All values below are estimates from a machine-learned model of what the named method would give, not calculations or measurements. Some random noise has been added.

When a single Be atom replacing Si at the junction of PdGa (relaxed from COD 8103055) and Si(111) (remark: an idealized interface) is treated with surrogate r2SCAN, the segregation energy per atom (most stable interface position minus a position inside the semiconductor) is -1.7 eV.
We report the surrogate r2SCAN segregation energy for a single Ta interstitial at the interface between amorphous ErLaO3 and Si(001) (remark: an idealized interface; a learned potential made the glass) as -3.7 eV.
The dopant segregation energy obtained with surrogate r2SCAN for Zn on the Si sublattice at the PtGe/Si(111) interface (remark: an idealized interface) is about -1.5 eV.
This section concerns the Zn interstitial placed at the TaRh3-on-Si(001) interface (remark: an idealized interface), whose interface segregation energy in surrogate r2SCAN is about -1.98 eV.
The surrogate r2SCAN result for the interfacial dopant segregation energy of the Ni2Ge/Si(110) heterointerface hosting Mg substituting for Si (remark: an idealized interface) is -3.2 eV.
In this work, the bulk-to-interface transfer energy (dopant energy at the best interface site minus that in the semiconductor) for one Ru atom in an interstitial position where Bi meets Ge(111) (remark: an idealized interface) at the surrogate r2SCAN level is -1.5 eV.
Within surrogate r2SCAN, the energy of segregation (dopant at the optimal interface site minus dopant in the semiconductor) for S on the Ge sublattice at the interface of Hf2Cu on Ge(001) (remark: an idealized interface) comes to -3.2 eV.
The surrogate r2SCAN data give the dopant segregation energy (positive if the dopant prefers the semiconductor interior to every interface site) for an interstitial Pt atom at the interface that SiGe(001) forms with Be (remark: an idealized interface) as -2.9 eV.
The entry for a single Ti interstitial at the Rh2Si/Si(111) interface (remark: an idealized interface) records the surrogate r2SCAN bulk-to-interface transfer energy (dopant energy at the best interface site minus that in the semiconductor) as -2.71 eV.
Surrogate r2SCAN puts the interfacial segregation energy for AuGa (relaxed from COD 9008926) on Ge(110) with In on a host lattice site at the interface (remark: an idealized interface) at -0.6 eV.
Turning to an extra Zr atom between lattice sites placed at the amorphous Al2Mg2O5-on-Si(001) interface (remark: an idealized interface; a learned potential made the glass), the surrogate r2SCAN segregation energy (best interface site versus semiconductor bulk, negative values favour pile-up) amounts to 0.03 eV.
The surrogate r2SCAN functional places the minimum segregation energy (interface minus semiconductor interior, at the most favourable site) for an extra Ti atom between lattice sites sitting between the Rh2Si film and the Si(110) surface (remark: an idealized interface) at -1.8 eV.
Checked the surrogate r2SCAN solute segregation energy (energy with the dopant at its preferred interface site less that with it in the semiconductor) for an interface between CaSi and Ge(110) containing an interstitial Cr atom (remark: an idealized interface) and got -1.0 eV.
Checked the surrogate r2SCAN best-site segregation energy for the Co_i defect at the junction of Mo (bcc) and Si(110) (remark: an idealized interface) and got -2.43 eV.
When Zn on the Ge sublattice at the buried interface of Sn-covered Ge(111) (remark: an idealized interface) is treated with surrogate r2SCAN, the dopant segregation energy (positive if the dopant prefers the semiconductor interior to every interface site) is about -0.26 eV.
Q: What is the surrogate r2SCAN interface segregation energy (referenced to the dopant inside the semiconductor, negative if the best interface site attracts it) for the Ti5Si3/Ge(110) interface with the Au_i defect (remark: an idealized interface)? A: about -3.1 eV.
In the surrogate r2SCAN description of an interstitial Nb atom at the plane of contact between TaSi2 (CrSi2 type) and Ge(111) (remark: an idealized interface), the minimum segregation energy (interface minus semiconductor interior, at the most favourable site) is -3.23 eV.
With the surrogate r2SCAN functional, the bulk-to-interface transfer energy (dopant energy at the best interface site minus that in the semiconductor) for one Na atom in an interstitial position at the interface that Si(111) forms with PdTe (remark: an idealized interface) works out to -2.8 eV.
